Estimated by a model fitted to DFT

wurtzite AlN, single Sr atom replacing Al paired with the Ag-on-Al substitution at nearest-neighbour distance / ML-HSE06 (remark: shallow levels aren't counted) / transition level for -2/-3 relative to the VBM: 2.89 eV
β-Si3N4, O substituting for N directly beside the La_Si substitutional defect / ML-estimated HSE06 / binding energy (positive if they attract) (La_Si(-1) + O_N(-3) → La_Si–O_N(-4)): -0.35 eV
GaAs in F-43m, -2 state of O in interstitial configuration, zinc-blende / ML-r2SCAN / rate-limiting migration barrier: 1.86 eV
alpha-quartz SiO2 in P3221, nearest-neighbor pair of a missing oxygen atom and bromine on the oxygen site / estimated HSE06 / energy gain upon Br_O(-1) + v_O(0) → Br_O–v_O(-1): 0.97 eV